ML-HSE06 + SOC gives the InAlAs (75% In)/InAlAs (25% In) interface, (001) orientation, at the in-plane lattice constant of AlAs0.375Sb0.625 (remark: this method failed a lab check) a conduction band offset ΔEc (positive if lower in the first layer) of 0.6 eV. ML-HSE06 + SOC gives Al0.0625Ga0.9375As/Zn0.6875Cd0.3125S on GaAs0.75Sb0.25(001) (remark: this method failed a lab check) a conduction band offset ΔEc (positive if lower in the first layer) of 0.0 eV. ML-HSE06 + SOC gives the InGaAs (50% In)/AlAsP (25% P) interface, (001) orientation, at the in-plane lattice constant of GaAs (remark: this method failed a lab check) a conduction band offset ΔEc (positive if lower in the first layer) of 0.3 eV. ML-HSE06 + SOC gives the AlGaAs (62.5% Al)/GaAsSb (6.25% Sb) interface, (001) orientation, at the in-plane lattice constant of GaAs (remark: this method failed a lab check) a conduction band offset ΔEc (positive if lower in the first layer) of -0.3 eV. ML-HSE06 + SOC gives Si0.0625Ge0.9375/Si0.6875Ge0.1875Sn0.125 on Si0.5625Ge0.4375(110) (remark: this method failed a lab check) a conduction band offset ΔEc (positive if lower in the first layer) of -0.3 eV. ML-HSE06 + SOC predicts that GaAs0.5Sb0.5/Zn0.5Mg0.5Se on ZnS0.375Te0.625(110) (remark: this method failed a lab check) has a conduction band offset ΔEc (positive if lower in the first layer) of 0.1 eV. ML-HSE06 + SOC gives the germanium/Al0.9375Ga0.0625As0.5625Sb0.4375 interface, (001) orientation, at the in-plane lattice constant of In0.3125Ga0.6875As (remark: this method failed a lab check) a conduction band offset ΔEc (positive if lower in the first layer) of 0.4 eV. ML-HSE06 + SOC gives the germanium/SiGe (21.875% Ge) interface, (001) orientation, at the in-plane lattice constant of Ge (remark: this method failed a lab check) a conduction band offset ΔEc (positive if lower in the first layer) of -0.6 eV. ML-HSE06 + SOC predicts that the SiGe (90.625% Ge)/InAlP (50% In) interface, (001) orientation, at the in-plane lattice constant of In0.375Al0.625As (remark: this method failed a lab check) has a conduction band offset ΔEc (positive if lower in the first layer) of 0.3 eV. ML-HSE06 + SOC predicts that the ZnMgSe (93.75% Zn)/AlAsSb (12.5% Sb) interface, (001) orientation, at the in-plane lattice constant of InP (remark: this method failed a lab check) has a conduction band offset ΔEc (positive if lower in the first layer) of 0.2 eV. ML-HSE06 + SOC predicts that Al0.3125Ga0.6875Sb/In0.9375Al0.0625As0.6875Sb0.3125 on GaAs0.3125Sb0.6875(110) (remark: this method failed a lab check) has a conduction band offset ΔEc (positive if lower in the first layer) of -0.8 eV. ML-HSE06 + SOC gives In0.3125Al0.3125Ga0.375As0.3125Sb0.6875/In0.5Al0.5As on InP(110) (remark: this method failed a lab check) a conduction band offset ΔEc (positive if lower in the first layer) of -0.2 eV. ML-HSE06 + SOC predicts that In0.1875Al0.3125Ga0.5N/Al0.1875Ga0.8125N on Al0.3125Ga0.6875N(0001) (remark: this method failed a lab check) has a conduction band offset ΔEc (positive if lower in the first layer) of 0.4 eV. ML-HSE06 + SOC gives the InGaAs (50% In)/aluminum antimonide interface, (001) orientation, at the in-plane lattice constant of In0.3125Al0.6875Sb (remark: this method failed a lab check) a conduction band offset ΔEc (positive if lower in the first layer) of 1.4 eV. ML-HSE06 + SOC gives In0.75Ga0.25P/GaAs on InP(001) (remark: this method failed a lab check) a conduction band offset ΔEc (positive if lower in the first layer) of -0.1 eV. ML-HSE06 + SOC predicts that the AlGaSb (18.75% Al)/In0.375Al0.625As0.5625Sb0.4375 interface, (001) orientation, at the in-plane lattice constant of InAs0.875P0.125 (remark: this method failed a lab check) has a conduction band offset ΔEc (positive if lower in the first layer) of -0.1 eV. ML-HSE06 + SOC predicts that the gallium antimonide/AlAsSb (81.25% Sb) interface, (001) orientation, at the in-plane lattice constant of In0.41Al0.59As (remark: this method failed a lab check) has a conduction band offset ΔEc (positive if lower in the first layer) of -0.1 eV. ML-HSE06 + SOC predicts that the ZnCdSe (37.5% Zn)/indium arsenide interface, (001) orientation, at the in-plane lattice constant of InP (remark: this method failed a lab check) has a conduction band offset ΔEc (positive if lower in the first layer) of -0.4 eV. ML-HSE06 + SOC gives the Zn0.125Cd0.8125Mg0.0625Te/ZnCdTe (37.5% Zn) interface, (001) orientation, at the in-plane lattice constant of CdTe (remark: this method failed a lab check) a conduction band offset ΔEc (positive if lower in the first layer) of 0.0 eV. ML-HSE06 + SOC predicts that the ZnMgSe (81.25% Zn)/Al0.375Ga0.625As0.75Sb0.25 interface, (001) orientation, at the in-plane lattice constant of GaAs (remark: this method failed a lab check) has a conduction band offset ΔEc (positive if lower in the first layer) of 0.3 eV. ML-HSE06 + SOC predicts that the InGaSb (18.75% In)/InGaSb (31.25% In) interface, (001) orientation, at the in-plane lattice constant of InAs (remark: this method failed a lab check) has a conduction band offset ΔEc (positive if lower in the first layer) of 0.0 eV. ML-HSE06 + SOC predicts that the In0.1875Al0.0625Ga0.75As/indium phosphide interface, (001) orientation, at the in-plane lattice constant of InP (remark: this method failed a lab check) has a conduction band offset ΔEc (positive if lower in the first layer) of 0.2 eV. ML-HSE06 + SOC predicts that Si0.6875Ge0.3125/GaAs0.4375P0.5625 on AlP(001) (remark: this method failed a lab check) has a conduction band offset ΔEc (positive if lower in the first layer) of 0.4 eV. ML-HSE06 + SOC gives the InAsSb (6.25% Sb)/indium phosphide interface, (001) orientation, at the in-plane lattice constant of Al0.1875Ga0.8125Sb (remark: this method failed a lab check) a conduction band offset ΔEc (positive if lower in the first layer) of 0.5 eV. ML-HSE06 + SOC predicts that the germanium/ZnCdS (25% Zn) interface, (001) orientation, at the in-plane lattice constant of In0.375Ga0.625As (remark: this method failed a lab check) has a conduction band offset ΔEc (positive if lower in the first layer) of -0.1 eV. ML-HSE06 + SOC gives In0.125Ga0.875As0.1875P0.8125/Al0.25Ga0.75P on In0.25Al0.75As(001) (remark: this method failed a lab check) a conduction band offset ΔEc (positive if lower in the first layer) of -0.2 eV. ML-HSE06 + SOC predicts that the In0.4375Ga0.5625As0.9375Sb0.0625/Zn0.6875Cd0.3125Se0.25Te0.75 interface, (110) orientation, at the in-plane lattice constant of InP (remark: this method failed a lab check) has a conduction band offset ΔEc (positive if lower in the first layer) of 0.9 eV. ML-HSE06 + SOC predicts that the SiSn (9.375% Sn)/SiGe (68.75% Ge) interface, (110) orientation, at the in-plane lattice constant of GaAs (remark: this method failed a lab check) has a conduction band offset ΔEc (positive if lower in the first layer) of 0.3 eV. ML-HSE06 + SOC predicts that AlSb/Cd0.4375Mg0.5625Se on GaSb(001) (remark: this method failed a lab check) has a conduction band offset ΔEc (positive if lower in the first layer) of -0.8 eV. ML-HSE06 + SOC predicts that the InGaAs (68.75% In)/InAsP (43.75% P) interface, (001) orientation, at the in-plane lattice constant of InP (remark: this method failed a lab check) has a conduction band offset ΔEc (positive if lower in the first layer) of 0.1 eV. ML-HSE06 + SOC predicts that AlAs/In0.875Ga0.125As on In0.125Ga0.875As(001) (remark: this method failed a lab check) has a conduction band offset ΔEc (positive if lower in the first layer) of -0.7 eV. ML-HSE06 + SOC predicts that the ZnCdSe (50% Zn)/Hg0.5Mg0.5S0.875Se0.125 interface, (001) orientation, at the in-plane lattice constant of InP (remark: this method failed a lab check) has a conduction band offset ΔEc (positive if lower in the first layer) of -0.3 eV.